Estimates for ideal, clean interfaces

SrTl(110) on a NaHoS2(0001) substrate
functional: estimated r2SCAN+rVV10
remark: this method failed a lab check: work of separation
interfacial work of separation: 0.86 J m-2